Estimated by a model fitted to DFT

1. zircon-type ZrSiO₄, Ge interstitial migration, charge state 0: ML-estimated r2SCAN migration barrier 0.62 eV